Estimates for ideal, clean interfaces

cubic Ar(100) covered by orthorhombic Pb$_3$O$_4$(100) / ML-predicted r2SCAN+rVV10 / interface separation energy: 0.14 J/m²
orthorhombic CaAg(010) covered by cubic LaZn(110) / ML-predicted r2SCAN+rVV10 / interface separation energy: 1.27 J/m²
tetragonal ScVO$_4$(110) covered by tetragonal Ba$_2$Nb$_5$O$_9$(001) / ML-predicted r2SCAN+rVV10 (remark: this method failed a lab check: work of separation) / interface separation energy: 1.31 J/m²
D03 LaMg3(110)/orthorhombic LaCrO3(100) interface / ML-predicted r2SCAN+rVV10 (remark: this method failed a lab check: work of separation) / interface separation energy: 2.11 J/m²
cubic ScPt(110) covered by cubic NbIr$_3$(110) / ML-predicted r2SCAN+rVV10 / interface separation energy: 4.43 J/m²
rhombohedral SbI$_3$(0001) covered by hexagonal Sc$_2$O$_2$S(0001) / ML-predicted r2SCAN+rVV10 / interface separation energy: 0.25 J/m²
tetragonal Hf$_2$Ge(211) covered by hexagonal Mo$_2$GaC(10$\bar{1}$2) / ML-predicted r2SCAN+rVV10 / interface separation energy: 3.38 J/m²
cubic CsBr(110) covered by tetragonal Hf$_3$Ge$_2$(110) / ML-predicted r2SCAN+rVV10 (remark: this method failed a lab check: work of separation) / interface separation energy: 0.72 J/m²
trigonal BaMg$_2$Bi$_2$(0001) covered by tetragonal MoO$_2$(101) / ML-predicted r2SCAN+rVV10 (remark: this method failed a lab check: work of separation) / interface separation energy: 1.34 J/m²
tetragonal LaOF(001) covered by cubic NaBr(110) / ML-predicted r2SCAN+rVV10 / interface separation energy: 0.79 J/m²
Pm-3n V3Ge(100) on Fm-3m Ag(100) / ML-predicted r2SCAN+rVV10 / interface separation energy: 2.36 J/m²
cubic BaO(100) covered by rhombohedral Ni$_3$Se$_2$(10$\bar{1}$1) / ML-predicted r2SCAN+rVV10 (remark: this method failed a lab check: work of separation) / interface separation energy: 0.5 J/m²